Approximate values from a learned model for real and hypothetical materials:

| Formula | Space group | Case | Method | Remark | Result |
|---|---|---|---|---|---|
| CNbCo₂ | I422, no. 97 | - | ML-r2SCAN | - | ħω_p 2.20 eV |
| Al(001) on Sr2TiO4(001) (K2NiF4 structure) | - | - | ML-r2SCAN+rVV10 with HSE06 band edges | - | E_c − E_F at the interface -0.16 eV |
| film of Ag₃Sb on Si(110) | - | - | ML-r2SCAN | - | areal energy density of the interface 0.77 J m-2 |
| InₓGa₁₋ₓP (x = 0.9375)/GaAs₁₋ₓSbₓ (x = 0.5625) interface (substrate: In₀.₇₅Al₀.₂₅As(001)) | - | - | ML-HSE06 with spin–orbit coupling | this method failed a lab check | electron barrier from In₀.₉₃₇₅Ga₀.₀₆₂₅P into GaAs₀.₄₃₇₅Sb₀.₅₆₂₅ 0.11 eV |
| La₀.₆B₀.₄O₁.₅/InGaAs₂ heterojunction | - | - | ML-r2SCAN with hybrid band edges | a learned potential made the glass; this method failed a lab check | conduction-edge offset (La₀.₆B₀.₄O₁.₅ relative to InGaAs₂) 3.33 eV |
| Ge₃W₄Se₃S₈ | P3, no. 143 | V_S, at the allowed chemical potentials that minimize its formation energy | ML-r2SCAN with HSE06 band edges | further charges may be stable | midgap formation energy 1.96 eV |
| amorphous Sb27As5Te68 | - | - | ML-HSE06 | a learned potential made the glass | estimated E_g excluding tail states 1.13 eV |
| Fe₇Ru₆B₈ | P6/m, no. 175 | B interstitial migration, path: the easiest | ML-r2SCAN on a learned potential's paths | - | migration energy 1.10 eV |